Surrogate-model predictions

Pm-3m PrCd(110) on P4/nmm LaCuOS(001) | estimated r²SCAN+rVV10 (remark: this method failed a lab check: work of separation) | ideal work of separation 2.14 J m⁻²
film of Ti₂N(110) on NdZn(110) | estimated r²SCAN+rVV10 | ideal work of separation 2.64 J m⁻²
film of TaN(112̄0) (P6̄2m) on NiB(110) | estimated r²SCAN+rVV10 | ideal work of separation 2.37 J m⁻²
film of V₂GaC(0001) on Al₄C₃(0001) | estimated r²SCAN+rVV10 (remark: this method failed a lab check: work of separation) | ideal work of separation 2.4 J m⁻²
Zr(0001) on NaCl(001) (rock salt structure) | estimated r²SCAN+rVV10 (remark: this method failed a lab check: a work of adhesion's change between two substrates) | ideal work of separation 0.64 J m⁻²
film of ZrB₂(112̄0) on Rh₂P(100) | estimated r²SCAN+rVV10 | ideal work of separation 5.52 J m⁻²
film of CoSi(100) on Ba₃TiS₅(001) | estimated r²SCAN+rVV10 (remark: this method failed a lab check: work of separation) | ideal work of separation 1.03 J m⁻²
film of TaNi₃(001) on Cr(110) | estimated r²SCAN+rVV10 | ideal work of separation 4.44 J m⁻²
Cu(111) on Ti2N(110) (anti-rutile structure) | estimated r²SCAN+rVV10 (remark: this method has passed no lab check, and failed one on pairs that react) | ideal work of separation 3.04 J m⁻²
film of ScRh₃(100) on β-Co(100) | estimated r²SCAN+rVV10 | ideal work of separation 4.45 J m⁻²
film of LuNbO₄(010) on Li₃As(0001) | estimated r²SCAN+rVV10 | ideal work of separation 0.66 J m⁻²
Fd-3m TiW(111) [bcc (111)] on I-42d CaGeN2(001) | estimated r²SCAN+rVV10 (remark: this method failed a lab check: work of separation) | ideal work of separation 4.22 J m⁻²
film of MoP(101̄1) on AgGaSe₂(103) | estimated r²SCAN+rVV10 (remark: this method failed a lab check: work of separation) | ideal work of separation 1.64 J m⁻²
film of HfSi₂(010) on ZnSe(100) | estimated r²SCAN+rVV10 (remark: this method failed a lab check: work of separation) | ideal work of separation 1.69 J m⁻²
film of AlSb(110) on Na₃OCl(100) | estimated r²SCAN+rVV10 | ideal work of separation 1.27 J m⁻²
film of Nb₃Sn(110) on VNi₃(101) | estimated r²SCAN+rVV10 | ideal work of separation 5.13 J m⁻²
film of V₂B₃(111) on Ag₃Sn(021) | estimated r²SCAN+rVV10 | ideal work of separation 2.07 J m⁻²
film of LiI(110) on GaSb(110) | estimated r²SCAN+rVV10 | ideal work of separation 0.54 J m⁻²
film of NiS(022̄1) on Ge(111) | estimated r²SCAN+rVV10 (remark: this method failed a lab check: work of separation) | ideal work of separation 1.42 J m⁻²
film of TiNiSn(110) on SrCuAs(101̄2) | estimated r²SCAN+rVV10 | ideal work of separation 2.21 J m⁻²
film of AlP(110) on SmSI(0001) | estimated r²SCAN+rVV10 | ideal work of separation 0.22 J m⁻²
film of Ti₂O₃(011̄2) on K₂SO₄(100) | estimated r²SCAN+rVV10 (remark: this method failed a lab check: work of separation) | ideal work of separation 0.8 J m⁻²
film of CuAl₂(110) on CaCd₂Sb₂(011̄1) | estimated r²SCAN+rVV10 (remark: this method failed a lab check: work of separation) | ideal work of separation 1.06 J m⁻²
film of Na(110) on CsS(011) | estimated r²SCAN+rVV10 (remark: this method failed a lab check: work of separation) | ideal work of separation 0.23 J m⁻²